| Crystal | Symmetry | Functional | Young's modulus [GPa] |
|---|---|---|---|
| monoclinic sodium barium sulfide (Na2Ba7S8) | P2_1/m | ML-r²SCAN+rVV10 | 58 |
| orthorhombic intermetallic La2Sr2Au3 | Cmcm | ML-r2SCAN | 33 |